compound & symmetry & system & method & remark & result \\
\hline
2L-CrTe3 & - & - & ML-r²SCAN+rVV10 & this method failed a lab check & reversible work of separation per unit interface area 0.42 J m⁻² \\
Ba4Ca4ISb5 & P4/mbm & - & ML-r²SCAN+rVV10 & - & CBM effective mass 0.5 m0 \\
CsSb & P-43n & - & ML-HSE06 & - & predicted VBM–CBM gap 1.3 eV \\
Al4C7Hf3Ti2 & R-3m & single Al ↔ Hf site swap, charge: 0 & ML-r2SCAN & - & energy cost of swapping two nearby atoms 2.7 eV \\